Surrogate-model predictions

When CaP(101̄0)/ZnSiAs₂(110) is calculated with ML-r2SCAN+rVV10, the work per unit area to separate the interface into two free surfaces is 1.23 J/m².
When MgTiO₃(011̄2)/Nb₂O₅(100) is calculated with ML-r2SCAN+rVV10, the work per unit area to separate the interface into two free surfaces is 2.54 J/m².
We ran ML-r2SCAN+rVV10 on ScPt₃(110)/ScSi(010) and found that its work per unit area to separate the interface into two free surfaces is 4.85 J/m².
We ran ML-r2SCAN+rVV10 on Nb₃Te(111)/LiGa(111) and found that its work per unit area to separate the interface into two free surfaces is 2.48 J/m².